{"formula": "sodium lithium tantalum oxide NaLi₄TaO₅", "sg": "C2/m, monoclinic", "case": "(001) facet", "xc": "ML-r2SCAN", "ionization energy [eV]": 4.13}
{"formula": "CdS/Al₀.₂₅Ga₀.₇₅As₀.₃₁₂₅Sb₀.₆₈₇₅ heterojunction, strained to GaSb (110)", "xc": "ML-HSE06 + SOC", "remark": "this method failed a lab check", "valence-band edge of CdS above that of Al₀.₂₅Ga₀.₇₅As₀.₃₁₂₅Sb₀.₆₈₇₅ [eV]": -1.71}